| Crystal | Theory | Remark | Static dielectric constant |
|---|---|---|---|
| amorphous Ta41Pb38Ti21 oxide | ML-DFT-r2SCAN | a learned potential made the glass | 23 |
| glassy Si0.81Sr0.12Y0.07O1.845 | ML-DFT-r2SCAN | a learned potential made the glass | 5.8 |